Learned estimates of DFT results for possibly hypothetical materials (not calculations)

compound	space group	system	functional	remark	result
fcc Cu(111) covered by cubic GaAs(110)	-	-	ML-r2SCAN+rVV10	this method failed a lab check	work of separation W_sep 1.80 J m⁻²
70SrO·20SiO2·10TiO2 glass	-	-	ML-r2SCAN	a learned potential made the glass	estimated band gap including tail states 3.49 eV
ScP on 3C-SiC(001)	-	-	ML-r2SCAN with HSE06 band edges	this method failed a lab check	Ec − EF at the interface 0.34 eV
(SiO2)0.6(HfO2)0.4 glass	-	-	ML-r2SCAN+rVV10	a learned potential made the glass	elastic modulus (E) 80 GPa
Sb29Te8S63 glass	-	-	ML-r2SCAN+D3	a learned potential made the glass	estimated gap without tail states 1.28 eV
amorphous SiO2/HfO2 with an oxide layer of Gd, at 10.9×10¹⁴ cations/cm²	-	-	ML-r2SCAN	a learned potential made the glass; this method failed a lab check; the HfO2 is largely crystalline	ΔVth -0.446 V
Cs6Ba3Lu8O22	Pbca	-	ML-r2SCAN	-	high-frequency dielectric constant 3.60
monoclinic cerium thorium oxide (CeTh3O8)	C2/m	neutral cerium vacancy defect, Ce-rich	ML-r2SCAN	-	formation enthalpy 15.07 eV
ScTi3N5	C2/m	-	ML-HSE06	-	estimated bandgap 0.82 eV
MgIn on a BeTe(001) substrate	-	-	ML-r2SCAN	-	specific interfacial energy -0.14 J m⁻²
monoclinic barium yttrium titanium oxide (BaY2TiO6)	P21	(1 0 1) facet	ML-r2SCAN	-	IP 5.14 eV
tetragonal MnOSbSm	P4/nmm	oxygen vacancy diffusion, ion charge: -2, path: the easiest	ML-r2SCAN on a learned potential's paths	-	migration barrier Em 1.48 eV
cubic ScF3(110) covered by perovskite SrBiO3(010)	-	-	ML-r2SCAN+rVV10	this method failed a lab check	work of separation W_sep 1.77 J m⁻²
Y4Ga3Cu	P-3m1	-	ML-r2SCAN	-	incompressibility 69 GPa
(SnO2)0.86(ZnO)0.104(In2O3)0.036 glass	-	-	ML-r2SCAN+rVV10	a learned potential made the glass	elastic modulus (E) 125 GPa
hexagonal hafnium magnesium germanide (HfMgGe)	P-6m2	(11-22) facet	ML-PBEsol	-	work function 3.94 eV